# Output of a DFT surrogate for real and hypothetical materials

With ML-HSE06, we obtain for CrGaNiGeO6 in #2 an optical dielectric constant of 4.10.
Calculations on MgPt3B in #166 with ML-r²SCAN yield a Drude plasma frequency of 4.20 eV.
Calculations on the Zr(Lu) defect in LuVO4 in #141 with ML-DD-RSH-CAM (remark: further charges may be stable) yield a (0/−1) acceptor level above the valence band of 5.61 eV.
Calculations on the Mg(i) defect in Cd2Ta2O7 in #227 with an ML model of the study of a defect (r²SCAN, against HSE06's band edges) (remark: further charges may be stable) yield an E_form (mid-gap Fermi level, growth conditions favoring the defect) of -0.67 eV.